Surrogate-model predictions

alpha-Al2O3 [R-3c], Ca on Al's site next to interstitial vanadium (V, which isn't a vacancy) by estimated DFT-HSE06 → pairing energy for E_F at midgap (energy released on pairing) 1.16 eV
ferroelectric orthorhombic HfO2, Fe substituting for Hf and Ag on the Hf sublattice on neighbouring sites by ML-predicted HSE06 → complex binding energy, Ag_Hf(-2) + Fe_Hf(-1) → Ag_Hf–Fe_Hf(-3) 0.14 eV
4H-SiC, complex of a C vacancy and an extra, interstitial F atom by ML-HSE06 → binding energy (positive if they attract) (Fermi level at the valence band's top) 1.88 eV
C [Fd-3m], single Sn atom replacing C in the first coordination shell of the Ga_C substitutional defect by surrogate HSE06 → binding energy (positive if they attract) (between neutral defects) 0.13 eV